Rough figures, taken from calculations and perturbed at random

zircon-type ZrSiO4, (Al_Si–H_i) defect complex by approximate hybrid DFT (HSE06) -> (+1/0) CTL above the VBM 0.2 eV
beta-gallium sesquioxide, (Zn_Ga–Li_i) defect complex by approximate hybrid DFT (HSE06) -> E_b for neutral pair from neutral constituents (> 0 is attractive) 3.76 eV
InP [F-43m], Fe migration by the interstitial mechanism, zinc-blende, charge +2, unpaired electrons: 4 by approximate DFT (r2SCAN) -> migration energy (E_m) for three-dimensional transport 1.04 eV
A-type lanthanum sesquioxide, (Sr_La–V_La) defect complex by approximate hybrid DFT (HSE06) (remark: Sr_La–v_La(+1) can rearrange into a lower defect; the host may rearrange around Sr_La–v_La(+1); a lower state of Sr_La–v_La(+1) may be missing; the host may rearrange around Sr_La–v_La(0)) -> (+1/0) CTL above the VBM 0.49 eV
monoclinic zirconium(IV) oxide, (Ge_Zr–Nb_Zr) defect complex by approximate hybrid DFT (HSE06) -> (−1/−2) CTL below the CBM 0.94 eV
rutile SnO2 [P42/mnm], Nb on Sn's site next to a vacancy of Sn by approximate hybrid DFT (HSE06) (remark: Nb_Sn–v_Sn can rearrange into a lower defect; v_Sn(-4) may not be converged; v_Sn can rearrange into a lower defect) -> E_b for Nb_Sn^+1 + V_Sn^-4 -> (Nb_Sn–V_Sn)^-3 (> 0 is attractive) 3.13 eV
gallium mononitride (GaN), (Si_Ga–V_N) defect complex by approximate hybrid DFT (HSE06) (remark: Si_Ga–v_N(+4) may not be converged) -> E_b for Fermi level at the valence band maximum (> 0 is attractive) -1.66 eV
ordered crystalline indium gallium zinc oxide [P2/m], interstitial manganese diffusion, q=+2, unpaired electrons: 5 by approximate DFT (r2SCAN) (remark: In r2SCAN a form with the displaced host atom further from the guest, or the host further rearranged, lies up to 0.4 eV below the lowest compact form) -> E_mig along [0 1 0] 0.63 eV